## Ga (010)/1L-SnSe2 contact
ML-r²SCAN+rVV10 results
work of separation without relaxation: 4.6 J/m²